At the ML-hybrid DFT (HSE06) level, hexagonal lanthanum(III) fluoride (P63/m, hexagonal) shows an electronic dipole polarizability of 4.6 Å³ per formula unit.
According to ML-hybrid DFT (HSE06), the β-barium aluminum pentafluoride(011) surface (from the bulk band edges) has a conduction band minimum below the vacuum level of 0.0 eV.
At the ML-DFT (r2SCAN) level, Pt6Si (R-3m) shows a DOS(EF) (with SOC) of 0.7 per eV per atom.
According to ML-DFT (r2SCAN), orthorhombic Ca2NiPd2 (Immm, orthorhombic) has a mean sound velocity vm of 2.5 km/s.
At the ML-PBEsol+U level, triclinic CuRuF6 (P-1, triclinic) shows a largest ωLO among the polar modes of 671 cm-1.
According to ML-HSE06 + spin-orbit coupling, the junction between Si1−xGex (x = 0.21875) and Si1−xGex (x = 0.90625) grown on Ge(001) has a predicted band gap of Si0.09375Ge0.90625 of 0.8 eV.
At the ML-r²SCAN+rVV10 level, C8H6F3N5O2 (P-1) shows a theoretical density of 1.8 g/cm³.
According to ML-DFT (r2SCAN), BaPdZnGe2 (I-4m2) has an abs. cross section per particle volume (small sphere in water, 400–700 nm) of 16 μm²/μm³.